# ML estimates for materials that may not exist (not calculations)

Calculations on Ru3Ca on amorphous Al2O3 with 2 O/nm² between them with ML-r2SCAN (remark: a learned potential made the glass) yield an unrelaxed work of separation of 2.33 J/m^2.

Calculations on amorphous Al₂O₃ covered by Ta₃Zr with ML-r2SCAN (remark: a learned potential made the glass) yield an unrelaxed work of separation of 3.30 J/m^2.

Calculations on amorphous Al₂O₃ covered by Ir₃Al, interfacial oxygen 4.5 nm⁻² with ML-r2SCAN (remark: a learned potential made the glass) yield an unrelaxed work of separation of 2.58 J/m^2.

Calculations on amorphous HfSiO₄ covered by crystalline HfTiC₂, interfacial oxygen 2 nm⁻² with ML-r2SCAN (remark: a learned potential made the glass) yield an unrelaxed work of separation of 2.59 J/m^2.

With ML-r2SCAN, we obtain for crystalline NbZr on amorphous ZrO2 with 2 O/nm² between them (remark: a learned potential made the glass) an unrelaxed work of separation of 3.82 J/m^2.

With ML-r2SCAN, we obtain for amorphous SiO₂ covered by GaPb (remark: a learned potential made the glass) an unrelaxed work of separation of 0.05 J/m^2.

Calculations on amorphous HfO₂ covered by crystalline HfYC₂ with ML-r2SCAN (remark: a learned potential made the glass) yield an unrelaxed work of separation of 3.68 J/m^2.

Calculations on crystalline TaAlN2 on amorphous ZrO2 with ML-r2SCAN (remark: a learned potential made the glass) yield an unrelaxed work of separation of 2.73 J/m^2.

With ML-r2SCAN, we obtain for amorphous Al₂O₃ covered by Bi₃Ni (remark: a learned potential made the glass) an unrelaxed work of separation of 0.16 J/m^2.

Calculations on amorphous ZrO₂ covered by largely disordered Au₃Al with ML-r2SCAN (remark: a learned potential made the glass) yield an unrelaxed work of separation of 1.74 J/m^2.

With ML-r2SCAN, we obtain for amorphous ZrO₂ covered by CaTc (remark: a learned potential made the glass) an unrelaxed work of separation of 3.05 J/m^2.

With ML-r2SCAN, we obtain for largely disordered MoSr on amorphous Al2O3 with 4.5 O/nm² between them (remark: a learned potential made the glass) an unrelaxed work of separation of 2.57 J/m^2.

With ML-r2SCAN, we obtain for Ir3Ru on amorphous ZrO2 with 4.5 O/nm² between them (remark: a learned potential made the glass) an unrelaxed work of separation of 2.21 J/m^2.

With ML-r2SCAN, we obtain for amorphous ZrO₂ covered by TaPt (remark: a learned potential made the glass) an unrelaxed work of separation of 3.27 J/m^2.

With ML-r2SCAN, we obtain for largely disordered Zn3Zr on amorphous HfO2 (remark: a learned potential made the glass) an unrelaxed work of separation of 2.45 J/m^2.

With ML-r2SCAN, we obtain for Ta3Pb on amorphous Al2O3 (remark: a learned potential made the glass) an unrelaxed work of separation of 0.67 J/m^2.